Machine-learning estimates (not first-principles results):

When the (0001) facet of WMo2Te4Se2 (space group P-6m2, #187) is calculated with ML-r²SCAN, the ionization potential is 4.92 eV. We ran ML-r2SCAN+U on the (100) facet of Cr(BF4)F2 (space group C2/m, #12) (from the bulk band edges) and found that its ionization potential is 9.15 eV. We ran ML-r2SCAN with HSE06 band edges on a Ti2Ga3 contact to 6H-SiC (0001) (remark: this method failed a lab check) and found that its electron barrier is 0.73 eV. We ran ML-r2SCAN+rVV10 with HSE06 band edges on monolayer zirconium trisulfide supported on ruthenium (0001) (remark: this method failed a lab check) and found that its electron barrier is 0.19 eV. We ran an ML model of a dielectric-dependent hybrid with spin–orbit coupling on β-Al1.5In0.5O3/β-Al0.75In0.25GaO3 on β-Al0.75In0.5Ga0.75O3(001) (remark: this method failed a lab check) and found that its hole barrier from the first layer into the second is -0.28 eV. We ran ML-r2SCAN with HSE06's shift on amorphous Hf41Zr34Al25 oxide (remark: a learned potential made the glass; this method failed a lab check) and found that its estimated Tauc gap is 5.34 eV. When Ca6Bi2S9 (space group P-3m1, #164) (T/K = 300) is calculated with ML-r2SCAN+rVV10, the isotopically pure lattice thermal conductivity is 3.4 W/(m K). We ran ML-HSE06 with spin–orbit coupling on indium arsenide/InAlSb (18.75% In) on InAs0.625P0.375(001) (remark: this method failed a lab check) and found that its electron barrier from the first layer into the second is 1.23 eV. When LaHS (space group P-6m2, #187) is calculated with ML-r²SCAN, the bulk modulus is 82 GPa. When the (010) facet of Mg4PtGa3 (space group Pmm2, #25) is calculated with ML-RPBE, the adsorption energy of Cl by RPBE is -1.75 eV. We ran ML-r2SCAN+rVV10 on the (011) facet of Lu3Sc9AsP3Se12 (space group Pnma, #62) and found that its ionization potential is 5.29 eV. We ran ML-HSE on Bi2OTeS (space group P4/nmm, #129) and found that its estimated band gap is 0.76 eV.